Predictions of a model fitted to DFT for real and hypothetical materials

GaSb/In0.125Al0.875P on AlAs0.125P0.875(110) by ML-HSE06+SOC -> estimated E_g(In0.125Al0.875P) 2.2 eV